a-Si$_{14.6}$P$_{12.4}$K$_{8.5}$O$_{64.5}$ by ML-r2SCAN+rVV10 (remark: a learned potential made the glass) -> Young modulus 35.7 GPa
InAlSb2 (I-42d), Al migration by the vacancy mechanism, charge: 3, path: the easiest by ML-HSE06 on a learned potential's paths -> migration barrier 1.79 eV